Estimates, from a fitted model

AgBiSe1.6S0.194O0.006Te0.2 (room temperature) — ML-estimated bandgap: 0.8 electron-volts
In addition, the ML-estimated fundamental gap of Al0.77Mn0.23N is 3.52 electron volts.
Rb2Ga2SeS3 has an ML-estimated band-gap energy of approximately 2.93 electron-volts.
% Ga2C0.04Ru0.96: ML-estimated band gap = 0.22 eV